Estimates, from a fitted model

ML-estimated thermal conductivity [W/(m K)]:
HgBiSeCl2 = 0.46
Na3Mg2Sn4GeP7 = 1.5
Ba3Fe2F12 = 2.1
YbGaO3 = 6.0
Zn2PbO4 = 4.3
RbAgS = 0.8
SiMoBr4O3 = 1.7
Al3Cd4Sb2I8Br3 = 0.51